ML-r2SCAN predicts that In8RbAs7Se2 [P-4m2] has a formation energy of -0.51 eV/atom.